Properties predicted by machine learning for known or invented materials (not simulated directly)

With ML-r2SCAN+rVV10, we obtain for a film of Cu<sub>3</sub>Au (111) on lithiophosphate-type Li<sub>3</sub>PO<sub>4</sub> (010) (remark: this method failed a lab check) a separation work of 0.6 J/m².

With ML-r2SCAN+rVV10, we obtain for a film of RuAl (110) on tugarinovite-type WO<sub>2</sub> (100) (remark: this method failed a lab check) a separation work of 2.2 J/m².

With ML-r2SCAN+rVV10, we obtain for a film of Pb (111) on A-type sesquioxide-type La<sub>2</sub>O<sub>3</sub> (0001) (remark: this method failed a lab check) a separation work of 0.5 J/m².

With ML-r2SCAN+rVV10, we obtain for a film of Fe (110) on thortveitite-type Y<sub>2</sub>Si<sub>2</sub>O<sub>7</sub> (111) (remark: this method failed a lab check) a separation work of 1.3 J/m².

Calculations on a film of Zr (0001) on rock salt-type BaO (001) with ML-r2SCAN+rVV10 (remark: this method failed a lab check) yield a separation work of 1.4 J/m².

Calculations on a film of Pt<sub>3</sub>Sn (111) on ZrO<sub>2</sub> (001) (tetragonal zirconia type) with ML-r2SCAN+rVV10 (remark: this method failed a lab check) yield a separation work of 0.9 J/m².

With ML-r2SCAN+rVV10, we obtain for Os(0001) on LiF(001) (rock salt structure) (remark: this method failed a lab check) a separation work of 0.4 J/m².

Calculations on Re(0001) on MoB2(10−14) (rhombohedral MoB2 structure) with ML-r2SCAN+rVV10 (remark: this method failed a lab check) yield a separation work of 4.5 J/m².

Calculations on Ag(111) on LiAlO2(100) (γ-LiAlO2 structure) with ML-r2SCAN+rVV10 (remark: this method failed a lab check) yield a separation work of 0.5 J/m².

With ML-r2SCAN+rVV10, we obtain for a film of Cu (111) on rock salt-type BaO (001) (remark: this method failed a lab check) a separation work of 0.8 J/m².

Calculations on a film of RuAl (110) on fluorite-type ThO<sub>2</sub> (110) with ML-r2SCAN+rVV10 (remark: this method failed a lab check) yield a separation work of 1.3 J/m².

Calculations on a film of Ir (001) on Si<sub>3</sub>N<sub>4</sub> (10−10) (α-silicon nitride type) with ML-r2SCAN+rVV10 (remark: this method failed a lab check) yield a separation work of 3.1 J/m².